Zn4SnSb2Te in No. 121
functional: ML-HSE06
predicted energy band gap: 0.84 eV

Zn2MgIrO6 in No. 14
functional: ML-HSE06
predicted energy band gap: 1.48 eV

Fr2HgTe2 in Immm
functional: ML-HSE06
predicted energy band gap: 1.77 eV

IrBr4 in No. 61
functional: ML-HSE06
predicted energy band gap: 0.69 eV

O12H12Li2Te2 in No. 2
functional: ML-HSE06
predicted energy band gap: 5.03 eV

Sr12Ta7ReS32 in No. 1
functional: ML-HSE06
predicted energy band gap: 1.40 eV

Cs4Fe3AuAl3Cl18 in No. 146
functional: ML-HSE06
predicted energy band gap: 3.27 eV

ZnFe3BO7 in No. 5
functional: ML-HSE06
predicted energy band gap: 3.21 eV